monolayer GaTe on VN(100) by ML-r2SCAN+rVV10 with HSE06 band edges (remark: this method failed a lab check) → E_c − E_F at the interface 0.41 eV